Estimates, from a fitted model

Columns: ML-estimated volume per atom [Å³]; ML-estimated Young's modulus [GPa]
Al4SrCdO8 | 13.2, 120
K0.9Rb0.1DyH2C2SO9 | 12.3, 46
GaFe2Te3Br14Cl | 32, 16
Rb8Mn2Te15Cl2O | 37, 21
TiSiHg5Cl3O5 | 19.3, 50
NaBP2O7 | 11.7, 80
RbSi6H4Br3N2O3 | 19.1, 30
ZnMnSn | 18.5, 100
Ga3Ir3O11 | 10.3, 250
Cs2Si3EuS8 | 27, 30
Co2H4Te15Se6S2 | 25, 35
RbCe5O2Cl10 | 25, 47
Ca4Tm2Nb3AlO16 | 12.4, 190
Ba2BiIrO6 | 15.3, 110
Pb0.13Sn0.87Te | 32, 61
AlCd2AgSe4 | 26, 46
LiGa3Yb5 | 26, 54
Ca2VO4 | 11.9, 200
MnH6Au2C4N6 | 13.3, 24
AgH6C3O6S | 10.3, 25
Gd3Ga5S12 | 22, 75
NaPd3Sn2 | 19.2, 73
CdPb2Cl6 (Fm-3m) | 26, 29
Ca3MgGeN4 | 14.4, 140
Mn2PClO5 | 13.1, 90
P0.9As0.1O2 | 13.3, 50
Rb2HfCrC6N6 | 18.6, 43
EuTa2S6 | 22, 67
Na3H5MoCl4O3 | 15.4, 26
AgClFeO4S | 14.6, 50
TiCo6O8 | 10.2, 180
Pb3ZrSi2O9 | 14.9, 100